# Values estimated by a neural network for materials that may not exist (not simulated directly)

## In₄Au₂La (Pnma, no. 62), (410) surface
ML-r2SCAN meta-GGA results
γ_surf: 0.78 J m-2

## monolayer HfSe₂ on a Ru(0001) electrode
ML-r²SCAN+rVV10 with HSE06 band edges results
remark: this method failed a lab check
n-type Schottky barrier: 0.26 eV

## amorphous Al54Ti31Hf15 oxide
ML-r²SCAN with HSE06's shift results
remark: a learned potential made the glass; this method failed a lab check
predicted optical gap E_opt from Tauc extrapolation: 4.32 eV

## Cu₂V₃Mg₂Ba₄ (Cm, no. 8)
ML-r2SCAN meta-GGA results
bulk modulus B: 21.4 GPa